These calculated values have been blurred a little, so none is exact

Task: estimate the approximate r²SCAN result for diffusion of interstitial Ge in tungsten disulphide (space group P6$_{3}$/mmc) (bulk 2H, q=0) (remark: r2SCAN's barrier changed by -0.12 eV from the smaller supercell to the larger, so it may not be converged in the cell's size).
Answer: energy barrier for migration within the (0 0 1) plane 1.1 eV

Task: estimate the approximate HSE06 result for a complex of a B substitutional and a C substitutional in germanium.
Answer: complex binding energy (isolated defects minus complex) for B$_{\mathrm{Ge}}^{-}$ + C$_{\mathrm{Ge}}^{0}$ ⇌ (B$_{\mathrm{Ge}}$-C$_{\mathrm{Ge}}$)$^{-}$ -0.78 eV

Q: What does approximate HSE06 give for N on O's site next to interstitial Cu in monoclinic HfO2 (space group P21/c) (remark: the host may rearrange around N_O–Cu_i(+6); N_O–Cu_i(+6) may not be converged)?
A: The complex binding energy (isolated defects minus complex) for N$_{\mathrm{O}}^{4+}$ + Cu$_{\mathrm{i}}^{2+}$ ⇌ (N$_{\mathrm{O}}$-Cu$_{\mathrm{i}}$)$^{6+}$ is -1.94 eV.

Task: estimate the approximate HSE06 result for N on C's site next to interstitial F in 4H-SiC (space group P63mc).
Answer: complex binding energy (isolated defects minus complex) for neutral defects 4.23 eV

Q: What does approximate HSE06 give for a complex of Nb on the Ti site and a Ti vacancy in anatase titania (remark: the host may rearrange around Nb_Ti–v_Ti(+1); the host may rearrange around v_Ti(0))?
A: The complex binding energy (isolated defects minus complex) for Nb$_{\mathrm{Ti}}^{+}$ + V$_{\mathrm{Ti}}^{0}$ ⇌ (Nb$_{\mathrm{Ti}}$-V$_{\mathrm{Ti}}$)$^{+}$ is 0.42 eV.

Task: estimate the approximate r²SCAN result for diffusion of the As$_{\mathrm{C}}$-V$_{\mathrm{C}}$ complex in carbon (space group Fd$\bar{3}$m) (diamond-cubic, q=-1) (remark: r2SCAN's barrier changed by -0.77 eV from the smaller supercell to the larger, so it may not be converged in the cell's size).
Answer: barrier to long-range migration in three dimensions 8.46 eV

Task: estimate the approximate HSE06 result for Si on B's site next to a vacancy of N in h-BN (space group P63/mmc).
Answer: complex binding energy (isolated defects minus complex) for Si$_{\mathrm{B}}^{-}$ + V$_{\mathrm{N}}^{0}$ ⇌ (Si$_{\mathrm{B}}$-V$_{\mathrm{N}}$)$^{-}$ 4.28 eV

Q: What does approximate HSE06 give for a complex of C on the Si site and Hf on the Si site in alpha-quartz silicon dioxide (space group P3$_{2}$21) (remark: C_Si–Hf_Si can rearrange into a lower defect)?
A: The complex binding energy (isolated defects minus complex) for C$_{\mathrm{Si}}^{+}$ + Hf$_{\mathrm{Si}}^{0}$ ⇌ (C$_{\mathrm{Si}}$-Hf$_{\mathrm{Si}}$)$^{+}$ is 1.36 eV.

Q: What does approximate HSE06 give for a complex of N on the O site and Si on the Al site in corundum (aluminum oxide)?
A: The (3+/2+) defect level above the top of the valence band is 0.54 eV.

Q: What does approximate HSE06 give for a complex of O on the P site and an In vacancy in indium(III) phosphide (remark: O_P–v_In(+2) can rearrange into a lower defect; O_P–v_In can rearrange into a lower defect; the host may rearrange around O_P–v_In(+2); v_In(0) can rearrange into a lower defect; the host may rearrange around v_In(0); v_In can rearrange into a lower defect)?
A: The complex binding energy (isolated defects minus complex) for O$_{\mathrm{P}}^{+}$ + V$_{\mathrm{In}}^{0}$ + h⁺ ⇌ (O$_{\mathrm{P}}$-V$_{\mathrm{In}}$)$^{2+}$ is 1.13 eV.

Task: estimate the approximate HSE06 result for diffusion of interstitial B in yttrium oxyfluoride (space group R$\bar{3}$m) (rhombohedral, q=+3) (remark: In r2SCAN a form with the displaced host atom further from the guest, or the host further rearranged, lies up to 0.2 eV below the lowest compact form; In r2SCAN the search met a form with two or more host atoms on other elements' sites, 1.2 eV under the path's top).
Answer: energy barrier for migration within the (0 0 1) plane 0.75 eV

Task: estimate the approximate HSE06 result for a complex of F on the O site and Si on the Hf site in HZO (space group Pc) (ordered arrangement of the alloy atoms) (remark: some electrons of F_O–Si_Hf(-3) may be the host's own; some electrons of Si_Hf(-2) may be the host's own).
Answer: complex binding energy (isolated defects minus complex) for F$_{\mathrm{O}}^{-}$ + Si$_{\mathrm{Hf}}^{2-}$ ⇌ (F$_{\mathrm{O}}$-Si$_{\mathrm{Hf}}$)$^{3-}$ 0.66 eV

Task: estimate the approximate HSE06 result for a complex of Ge on the In site and Ti on the In site in bixbyite indium(III) oxide.
Answer: complex binding energy (isolated defects minus complex) for Ge$_{\mathrm{In}}^{+}$ + Ti$_{\mathrm{In}}^{+}$ ⇌ (Ge$_{\mathrm{In}}$-Ti$_{\mathrm{In}}$)$^{2+}$ -0.05 eV

Task: estimate the approximate HSE06 result for a complex of N on the O site and Ta on the Zr site in baddeleyite (zirconium dioxide).
Answer: complex binding energy (isolated defects minus complex) for N$_{\mathrm{O}}^{-}$ + Ta$_{\mathrm{Zr}}^{+}$ ⇌ (N$_{\mathrm{O}}$-Ta$_{\mathrm{Zr}}$)$^{0}$ 0.53 eV

Q: What does approximate HSE06 give for a complex of an As antisite on the B site and an As antisite on the B site in cubic boron arsenide?
A: The complex binding energy (isolated defects minus complex) for neutral defects is 0.68 eV.

Task: estimate the approximate HSE06 result for a complex of Al on the Sc site and Zr on the Sc site in cubic scandia (space group Ia$\bar{3}$).
Answer: complex binding energy (isolated defects minus complex) for Al$_{\mathrm{Sc}}^{0}$ + Zr$_{\mathrm{Sc}}^{+}$ ⇌ (Al$_{\mathrm{Sc}}$-Zr$_{\mathrm{Sc}}$)$^{+}$ 0.29 eV

Q: What does approximate HSE06 give for a complex of B on the Mg site and Ga on the Mg site in magnesia?
A: The complex binding energy (isolated defects minus complex) for neutral defects is 1.16 eV.

Q: What does approximate HSE06 give for a complex of In on the Cd site and a H interstitial in cadmium telluride?
A: The complex binding energy (isolated defects minus complex) for In$_{\mathrm{Cd}}^{+}$ + H$_{\mathrm{i}}^{-}$ ⇌ (In$_{\mathrm{Cd}}$-H$_{\mathrm{i}}$)$^{0}$ is 1.02 eV.

Task: estimate the approximate HSE06 result for C on the N site in aluminum nitride.
Answer: (0/-) defect level above the top of the valence band 1.6 eV

Q: What does approximate HSE06 give for a complex of Sn on the Ga site and a H interstitial in gallium(III) arsenide?
A: The (2+/0) defect level above the top of the valence band is 0.54 eV.

Q: What does approximate r²SCAN give for S migration by the interstitial mechanism in ZnO (space group P63mc) (wurtzite, charge +2)?
A: The energy barrier for migration within the (0 0 1) plane is 1.01 eV.

Q: What does approximate HSE06 give for a complex of a Ge substitutional and a Li interstitial in silicon?
A: The complex binding energy (isolated defects minus complex) for Fermi energy at the conduction band edge is 0.44 eV.

Q: What does approximate HSE06 give for a complex of N on the P site and a H interstitial in gallium(III) phosphide?
A: The complex binding energy (isolated defects minus complex) for N$_{\mathrm{P}}^{0}$ + H$_{\mathrm{i}}^{-}$ ⇌ (N$_{\mathrm{P}}$-H$_{\mathrm{i}}$)$^{-}$ is 0.44 eV.

Task: estimate the approximate HSE06 result for a complex of a Se vacancy and a W vacancy in 2H-tungsten diselenide (space group P6$_{3}$/mmc) (remark: v_Se–v_W(-3) may not be converged).
Answer: complex binding energy (isolated defects minus complex) for V$_{\mathrm{Se}}^{-}$ + V$_{\mathrm{W}}^{2-}$ ⇌ (V$_{\mathrm{Se}}$-V$_{\mathrm{W}}$)$^{3-}$ 1.56 eV